Values estimated by a neural network (not calculations)

Sr2In4ZnGa3 in P-4m2, no. 115; ML-r2SCAN meta-GGA; C66: 24.2 GPa
Ba2CuSb2 in Cmc21, no. 36; ML-r2SCAN+rVV10; imaginary part of the interband dielectric function at 0.75 eV: 8.7